Rough figures, taken from calculations and perturbed at random.

Result for cubic CeO2(110) on top of tetragonal AlGaAs2(100) [zincblende (110)], approximate r²SCAN+rVV10 level, interface separation energy: 1.53 J/m².
Modelling the AlAs–GaAs1−xSbx (x = 0.0625) heterointerface on GaAs(001) with approximate HSE06 + SOC, one finds that the VBM of AlAs relative to GaAs0.9375Sb0.0625 is about -0.54 eV.
What does approximate HSE06 give for the complex binding energy (neutral defects, isolated defects minus complex) of Sn on Hf's site next to W on Hf's site in monoclinic HfO2 (P21/c)? 0.09 eV.
The approximate r²SCAN (VASP, relaxed) value of the E_seg relative to the bulk for Se substituting for Si in plane 2 (site 1, 4 Si neighbors) at the a-Ti0.50Si0.50/Si interface, sample 23 is about -0.93 eV.
Note on hexagonal InN(11-20) deposited on tetragonal TaBO4(100): VBM of InN relative to TaBO4 with approximate r²SCAN+rVV10 with HSE06 band edges is about 2.3 eV.
The ε(0/+1) − Ev for a complex of aluminum incorporated on the hafnium sublattice and niobium incorporated on the hafnium sublattice in monoclinic HfO2 (#14), according to approximate r2SCAN, is about -0.1 eV.
Next is a complex of substitutional germanium and substitutional sulfur in c-Si, where approximate r2SCAN puts the ΔE relative to the closest pair (lowest found, q = +2, d = 5.45 Å) at about 0.00 eV.
We report the approximate r2SCAN ΔE relative to the closest pair (lowest found, q = 0, d = 4.54 Å) for Mg on Ga's site next to S on N's site in wurtzite GaN (P63mc) as 0.4 eV.
In the case of La on Zr's site next to W on Hf's site in HfZrO4 (Pc, an ordered alloy), the ε(-3/-2) − Ev from approximate PBE0 is 5.27 eV.
